{"formula": "Sr7Cr3Ge9Pd4Pt13", "sg": "P-4m2, tetragonal", "xc": "ML-r²SCAN", "bulk elastic modulus [GPa]": 114}